ML-DFT-r2SCAN gives Y<sub>4</sub>CuZn [P-3m1] a ρ<sub>calc</sub> of 5.17 g/cm^3. ML-DFT-r2SCAN predicts that SrBa<sub>2</sub>V<sub>2</sub>O<sub>8</sub> [R-3] has a vib. free energy (100 K) of 59.2 meV per atom. ML-r²SCAN+U shifted to the HSE06 gap predicts that Dy<sub>2</sub>FeSbO<sub>7</sub> [Imma] has a refractive index at 589 nm for light polarized along c of 2.07. ML-DFT-r2SCAN predicts that Rb<sub>3</sub>La<sub>3</sub>Ta<sub>4</sub>NbReO<sub>21</sub> [P1] has a largest atomic magnetic moment of 0.77 μ_B. ML-DFT-r2SCAN gives W2Li2O7 [Fd-3m] an index of refraction (n) of 2.32. ML-DFT-r2SCAN gives AgIn<sub>8</sub>Al<sub>7</sub>O<sub>24</sub> [P-6m2] (at T = 300 K) a median group speed of heat-conducting phonon modes of 3.49 km s⁻¹. ML-r²SCAN+U and HSE06 predicts that SrSc<sub>3</sub>Fe<sub>3</sub>TiSe<sub>12</sub> [P-6c2] has a highest longitudinal piezoelectric constant e of 0.24 C m⁻². ML-DFT-r2SCAN predicts that Tl3YSb4 [P63] has a Froehlich coupling parameter of the electron polaron of 0.328. ML-DFT-r2SCAN predicts that Sr<sub>2</sub>RuSnN [P4/mmm] has a reflectance trough wavelength of 474 nm. ML-DFT-r2SCAN predicts that RhMg<sub>3</sub>Zn<sub>2</sub> [P2<sub>1</sub>/m] has an unscreened Drude plasma energy of 5.03 eV. ML-r²SCAN+U gives Na<sub>3</sub>Cr<sub>3</sub>SnO<sub>8</sub> [R-3m] a vib. free energy (1000 K) of -192 meV per atom. ML-DFT-r2SCAN gives MgInAlS<sub>4</sub> [Imma] an effective electron mass in the c direction of 0.37 m₀. ML-DFT-r2SCAN gives Ba2VFe3Cu2Rh4 [R-3m] an electron spin polarisation at ε<sub>F</sub> of -31 %. ML-DFT-r2SCAN predicts that strontium pyrophosphate [P-1] has a θ<sub>D</sub> (from mean phonon frequency) of 882 K. ML-r²SCAN+rVV10 predicts that TmAu<sub>2</sub> [Cmce] has an average sound velocity of 1.85 km s⁻¹. ML-r²SCAN+rVV10 predicts that AlH36C26Se2N [C2/c] has a predicted min. direct gap of 3.29 eV. ML-DFT-r2SCAN predicts that CeSmMnBeO6 [R-3m] (remark: 4f moments left out) has a μ_0M_s of 0.060 T. ML-DFT-r2SCAN predicts that Bi<sub>5</sub>MnTe<sub>5</sub> [P2<sub>1</sub>/m] has an E<sub>coh</sub> of 2.59 eV atom⁻¹. ML-DFT-r2SCAN predicts that La<sub>3</sub>HgSbS<sub>7</sub> [P6<sub>3</sub>] (at T = 300 K) has a lattice thermal diffusivity of 0.58 mm²/s. ML-DFT-r2SCAN predicts that GaScBi<sub>2</sub>Te<sub>6</sub> [R3] has an elastic modulus of 29.6 GPa. ML-DFT-r2SCAN predicts that Y<sub>3</sub>Al<sub>2</sub>Co<sub>4</sub>Ge<sub>7</sub>Mo<sub>4</sub> [Cmcm] has an interband ε<sub>2</sub> at 3 eV of 16.3. ML-DFT-r2SCAN predicts that Lu<sub>3</sub>Sb<sub>5</sub>S<sub>12</sub> [I-43m] has an elastic constant C<sub>12</sub> of 20 GPa. ML-DFT-r2SCAN gives Cr<sub>3</sub>Ir<sub>12</sub>W [C2/m] a vib. free energy (1000 K) of -390 meV per atom. ML-r²SCAN with HSE06 band edges gives a chlorine atom occupying a fluorine lattice site ($\mathrm{Cl_{F}}$) in BaF$_{5}$In [C2/c] (optimal growth conditions for forming the defect) (remark: further charges may be stable) a formation energy (charge +2, Fermi level at VBM) of -2.12 eV.